Estimates for ideal, clean interfaces

Q: What does estimated r2SCAN+rVV10 give for cubic YB12(110)/cubic CdF2(110) (remark: this method failed a lab check: work of separation)?
A: The work per unit area to separate the interface into two free surfaces is 2.18 J/m².

Task: estimate the estimated r2SCAN+rVV10 result for Pm-3m BaMoO3(110) on Pm-3m Sc3InN(110).
Answer: work per unit area to separate the interface into two free surfaces 1.94 J/m²

Task: estimate the estimated r2SCAN+rVV10 result for orthorhombic Mo2C(101)/trigonal Sm2O2S(0001) (remark: this method failed a lab check: work of separation).
Answer: work per unit area to separate the interface into two free surfaces 2.14 J/m²

Task: estimate the estimated r2SCAN+rVV10 result for orthorhombic TiGe2(001)/rhombohedral NaBiO3(0001) (remark: this method failed a lab check: work of separation).
Answer: work per unit area to separate the interface into two free surfaces 4.11 J/m²

Task: estimate the estimated r2SCAN+rVV10 result for W(110) [Im-3m]/tetragonal Pd4S(100).
Answer: work per unit area to separate the interface into two free surfaces 4.97 J/m²

Task: estimate the estimated r2SCAN+rVV10 result for I4/mmm Mn2Au(103) on I41md NbAs(103).
Answer: work per unit area to separate the interface into two free surfaces 2.26 J/m²

Task: estimate the estimated r2SCAN+rVV10 result for monoclinic NbTe2(10-1)/rhombohedral KLaO2(10-14) (remark: this method failed a lab check: work of separation).
Answer: work per unit area to separate the interface into two free surfaces 0.42 J/m²

Task: estimate the estimated r2SCAN+rVV10 result for orthorhombic Sr3GeO(010)/tetragonal AgTcO4(112).
Answer: work per unit area to separate the interface into two free surfaces 1.96 J/m²

Q: What does estimated r2SCAN+rVV10 give for Cmc21 Zn2PN3(100) on R-3m MgCN2(01-12)?
A: The work per unit area to separate the interface into two free surfaces is 0.6 J/m².

Task: estimate the estimated r2SCAN+rVV10 result for Pm-3m PdCu3(100) on Pa-3 CoS2(100).
Answer: work per unit area to separate the interface into two free surfaces 2.09 J/m²

Q: What does estimated r2SCAN+rVV10 give for cubic Cu(100)/cubic TiNiSn(110) (remark: this method failed a lab check: work of separation)?
A: The work per unit area to separate the interface into two free surfaces is 3.05 J/m².

Task: estimate the estimated r2SCAN+rVV10 result for hexagonal VP(10-10)/tetragonal Ba2PbO4(001) (remark: this method failed a lab check: work of separation).
Answer: work per unit area to separate the interface into two free surfaces 1.09 J/m²